According to ML-HSE06 hybrid DFT, Li<sub>2</sub>B<sub>12</sub>H<sub>12</sub> (001) (P2<sub>1</sub>/c) (from the bulk band edges) has a valence band maximum below the vacuum level of 8.21 eV.

According to ML-r²SCAN with HSE06 band edges, interstitial N in BN (P31m) (remark: further charges may be stable) has a charge-state transition level (+/0) referenced to the VBM of 1.02 eV.